ML-r2SCAN meta-GGA gives V3Cr9C8 (Imma) a predicted Eg of 0.0 eV.
ML-r²SCAN+rVV10 gives Fe2Ge6Te2Ru2Pb (P-4c2) (300 K) a lattice thermal conductivity without isotope scattering of 2.9 W m⁻¹ K⁻¹.
ML-r²SCAN+rVV10 gives CdSe (Pm) a predicted Eg of 1.0 eV.
ML-r²SCAN+U gives Mg10CaO11 (P-1) a mh of 2.7 m_e.
ML-r²SCAN+rVV10 gives SrCd(OH)2Cl2 (C2/m) a formation enthalpy of -1.8 eV atom⁻¹.
ML-r²SCAN+rVV10 with HSE06 band edges gives monolayer α-In2Se3 (octahedral In down) on ZrSiS (remark: this method failed a lab check) a ΦBn of -0.2 eV.
ML-r2SCAN meta-GGA predicts that a (013) slab of CaPt2SnZr (P2_1/m) has a work function φ of 3.8 eV.
ML-HSE06 + SOC predicts that the ZnMgTe (Zn fraction 0.875)/AlSb interface, coherently strained to (001)-oriented AlAs0.375Sb0.625 (remark: this method failed a lab check) has a valence-band edge of Zn0.875Mg0.125Te above that of AlSb of -0.5 eV.
ML-r²SCAN+U gives PbZnO3 (Pm-3m) a Drude plasma frequency of 1.3 eV.
ML-r²SCAN+rVV10 gives a hexagonal CdSe(10-10)/tetragonal CuInSe2(110) stack (remark: this method failed a lab check) a work of separation (WoS) of 0.5 J/m^2.
ML-r²SCAN+rVV10 predicts that the interface between Cd(0001) and HfSi(210) (remark: this method failed a lab check) has an interfacial cleavage energy of 1.5 J/m^2.
ML-r²SCAN+rVV10 on a learned potential's paths predicts that Tl vacancy hopping in TlCd5Br11 (C2/m) (ion charge: 1, path: the easiest) has a migration energy of 1.3 eV.